Estimated by a model fitted to DFT

When hexagonal Ti5Si3(10-11)/hexagonal ZrB2(11-20) is calculated with surrogate r2SCAN+rVV10, the work of separation (WoS) is 3.99 J/m2.
When Ni(111) on B-ended VB2(0001) (aluminium diboride structure) is calculated with surrogate r2SCAN+rVV10 (remark: this method has passed no lab check, and failed one on pairs that react), the interfacial cleavage energy is 4.89 J/m2.
We ran surrogate r2SCAN+rVV10 on hexagonal Sr(10-10)/α-MoGe2(001) and found that its work of separation (WoS) is 2.26 J/m2.
We ran surrogate r2SCAN+rVV10 on C2/c Ta6S(10-1) on R-3c LaAlO3(10-14) (remark: this method failed a lab check: work of separation) and found that its work of separation (WoS) is 1.97 J/m2.
When tetragonal FePt(100)/tetragonal ZnGeAs2(110) is calculated with surrogate r2SCAN+rVV10 (remark: this method failed a lab check: work of separation), the work of separation (WoS) is 2.32 J/m2.
We ran surrogate r2SCAN+rVV10 on cubic TiIr3(111)/cubic ScAs(100) and found that its work of separation (WoS) is 2.79 J/m2.
When rock-salt TbAs(100)/rock-salt LiF(100) is calculated with surrogate r2SCAN+rVV10 (remark: this method failed a lab check: work of separation), the work of separation (WoS) is 0.52 J/m2.
When Im-3m Cs(100) on P4/mmm CoPt(001) is calculated with surrogate r2SCAN+rVV10, the work of separation (WoS) is 1.33 J/m2.
When cubic LiZn(100)/cubic ZnGa2O4(100) is calculated with surrogate r2SCAN+rVV10 (remark: this method failed a lab check: work of separation), the work of separation (WoS) is 2.59 J/m2.
When Au(111) in contact with B-ended ScB2(11−21) is calculated with surrogate r2SCAN+rVV10 (remark: this method has passed no lab check, and failed one on pairs that react), the interfacial cleavage energy is 2.91 J/m2.
We ran surrogate r2SCAN+rVV10 on P6/mmm YSi2(10-11) on Pnma MoO3(100) (remark: this method failed a lab check: work of separation) and found that its work of separation (WoS) is 1.61 J/m2.
We ran surrogate r2SCAN+rVV10 on Pm-3m CsBr(110) on Pbcn Rh2O3(001) and found that its work of separation (WoS) is 0.86 J/m2.
When P4/mcc NbTe4(111) on Pm-3m TiIr3(111) is calculated with surrogate r2SCAN+rVV10, the work of separation (WoS) is 2.53 J/m2.
When tetragonal Ti5Se4(100)/SiO2(100) (P4_12_12) is calculated with surrogate r2SCAN+rVV10 (remark: this method failed a lab check: work of separation), the work of separation (WoS) is 1.72 J/m2.
We ran surrogate r2SCAN+rVV10 on cubic LaPd3(100)/tetragonal RbN3(112) (remark: this method failed a lab check: work of separation) and found that its work of separation (WoS) is 0.67 J/m2.
We ran surrogate r2SCAN+rVV10 on Fd-3m HfMo2(100) on Pbca ZnAs(100) (remark: this method failed a lab check: work of separation) and found that its work of separation (WoS) is 3.54 J/m2.
We ran surrogate r2SCAN+rVV10 on hexagonal YGa2(10-11)/tetragonal TlInSe2(110) (remark: this method failed a lab check: work of separation) and found that its work of separation (WoS) is 1.25 J/m2.
We ran surrogate r2SCAN+rVV10 on antifluorite K2S(110)/cubic Cu3NbS4(100) and found that its work of separation (WoS) is 0.95 J/m2.
When cubic ZrRh3(100)/MAX-phase Zr2InN(0001) is calculated with surrogate r2SCAN+rVV10, the work of separation (WoS) is 5.69 J/m2.
When tetragonal Ir3Si(001)/cubic Ir(111) is calculated with surrogate r2SCAN+rVV10, the work of separation (WoS) is 5.16 J/m2.
When cubic TaN(100)/orthorhombic PtGe2(110) is calculated with surrogate r2SCAN+rVV10, the work of separation (WoS) is 1.61 J/m2.
When orthorhombic CaAg(001)/rhombohedral RbLaO2(10-14) is calculated with surrogate r2SCAN+rVV10 (remark: this method failed a lab check: work of separation), the work of separation (WoS) is 0.66 J/m2.
When B2 TiRe(110)/L10 NbIr(110) is calculated with surrogate r2SCAN+rVV10, the work of separation (WoS) is 5.56 J/m2.
When cubic AuZn(111)/bcc Nb(110) is calculated with surrogate r2SCAN+rVV10, the work of separation (WoS) is 3.42 J/m2.